Machine-learning estimates, not calculations

Formula  Theory  Remark  Result
Zr3O(0001) (R-3c) on top of BaNbO3(111) (Pm-3m)  surrogate r2SCAN+rVV10  -  separation work 2.72 J/m2
holmium monotelluride (100) (Fm-3m) on top of Ta2Se(001) (P4/nmm)  surrogate r2SCAN+rVV10  -  separation work 0.62 J/m2
Im-3m Fe(110) on P4/mmm Ca3BN3(110)  surrogate r2SCAN+rVV10  this method failed a lab check: work of separation  separation work 1.88 J/m2
CoAl(110) on Li3PO4(010) (lithiophosphate structure)  surrogate r2SCAN+rVV10  this method failed a lab check: a work of adhesion's change between two substrates  ideal work of separation (W_sep) 0.52 J/m2
Ni3Ge(110) (Pm-3m) on top of calcium oxide (100) (Fm-3m)  surrogate r2SCAN+rVV10  this method failed a lab check: work of separation  separation work 1.99 J/m2
Pm-3m HoMg(110) on P63/mmc Nb2AlC(0001)  surrogate r2SCAN+rVV10  -  separation work 3.18 J/m2
P21/c Co2Al9(001) on Fm-3m PbS(100)  surrogate r2SCAN+rVV10  this method failed a lab check: work of separation  separation work 1.18 J/m2
PtAl(111) (P2_13) on top of rhodium silicide (111) (P2_13)  surrogate r2SCAN+rVV10  -  separation work 4.34 J/m2
tetrairon nitride (100) (Pm-3m) on top of dimolybdenum nitride (001) (I4_1/amd)  surrogate r2SCAN+rVV10  -  separation work 4.15 J/m2
Co2FeSi(110) (Fm-3m) on top of calcium titanate (001) (Pnma)  surrogate r2SCAN+rVV10  this method failed a lab check: work of separation  separation work 1.73 J/m2
Fm-3m LaN(100) on Cmcm Gd3NbO7(010)  surrogate r2SCAN+rVV10  -  separation work 0.85 J/m2
MgAg(100) (Pm-3m) on top of molybdenum dioxide (100) (P2_1/c)  surrogate r2SCAN+rVV10  -  separation work 2 J/m2
F-43m InP(110) on R3m CsGeI3(11-20)  surrogate r2SCAN+rVV10  -  separation work 0.33 J/m2
tellurium dioxide (100) (P4_12_12) on top of InSbS3(001) (Pnma)  surrogate r2SCAN+rVV10  -  separation work 0.19 J/m2
R-3m Bi(01-12) on I41/amd WB(001)  surrogate r2SCAN+rVV10  -  separation work 1.63 J/m2
titanium trialuminide (112) (I4/mmm) on top of zirconium dodecaboride (110) (Fm-3m)  surrogate r2SCAN+rVV10  -  separation work 3.71 J/m2
rhodium(001)/orthorhombic perovskite-structured calcium stannate (001)  surrogate r2SCAN+rVV10  this method failed a lab check: a work of adhesion's change between two substrates  ideal work of separation (W_sep) 2.29 J/m2
carbon(100) (Fd-3m) on top of potassium chloride (110) (Fm-3m)  surrogate r2SCAN+rVV10  -  separation work 0.83 J/m2
bismuth iridate (100) (Fd-3m) on top of HfW2(100) (Fd-3m)  surrogate r2SCAN+rVV10  -  separation work 5.17 J/m2
zinc aluminate (100) (Fd-3m) on top of strontium pyroniobate (010) (Cmc2_1)  surrogate r2SCAN+rVV10  -  separation work 1.01 J/m2
Pnma SrCaSi(101) on P4/nmm LaCuOS(101)  surrogate r2SCAN+rVV10  -  separation work 1.23 J/m2
tungsten mononitride (10-10) (P-6m2) on top of copper indium diselenide (110) (I-42d)  surrogate r2SCAN+rVV10  this method failed a lab check: work of separation  separation work 0.41 J/m2
P63/mmc Ta3AlC2(0001) on P42/mnm IrO2(100)  surrogate r2SCAN+rVV10  -  separation work 5.36 J/m2
AuSn(10-11) (P6_3/mmc) on top of ZrRu(100) (Pm-3m)  surrogate r2SCAN+rVV10  -  separation work 3.27 J/m2